the Mo3Si/HfSiO4 interface, with 2 O/nm² at the interface was studied in ML-DFT (r2SCAN) (remark: a learned potential made the glass; this method failed a lab check), where its WF_eff equals 4.5 eV.